# A fitted model's guesses for real and hypothetical materials (not first-principles results)

According to ML-DFT (r2SCAN), amorphous Nb13Se84Te3 (remark: a learned potential made the glass) has a static dielectric constant of 11. According to ML-r2SCAN+U, the (001) face of Al2CuO4 in Imma has an ionization potential of 7.7 eV. At the ML-DFT (r2SCAN) level, Cu5N6Ga in P2/m shows an estimated band gap of 0.0 eV. According to ML-DFT (r2SCAN), SnPd15Sc4 in P4/mmm has a plasma frequency of 3.5 eV. According to ML-r2SCAN+rVV10 with HSE06 band edges, monolayer WSe2 on NiSi2(111) (remark: this method failed a lab check) has an electron barrier of 0.9 eV. At the ML-hybrid DFT (HSE06) level, Zr3B4C in R-3m shows an estimated band gap of 0.0 eV. According to ML-r2SCAN+rVV10 with HSE06 band edges, a rhombohedral LaAlO3(10-14)/cubic GaAs(110) junction has a valence offset (film less substrate) of -4.0 eV. According to ML-DFT (r2SCAN), ScGeSi in Cmcm has a plasma frequency of 5.7 eV. According to ML-DFT (r2SCAN), a dilute Os impurity in Mo has a heat of solution from its element of 0.4 eV. According to ML-r2SCAN with HSE06 band edges, CuS on c-BN(110) (remark: this method failed a lab check) has an electron barrier of 3.1 eV. According to ML-r2SCAN+rVV10 with HSE06 band edges, a substitutional P impurity at the Se site in BaSe2 in C2/c (Δμ at the growth limit of lowest defect ΔHf) (remark: further charges may be stable) has a formation energy with Fermi level in mid gap of 2.3 eV. At the ML-DFT (r2SCAN) level, Sr8La in I4/mmm shows a plasma frequency of 1.8 eV.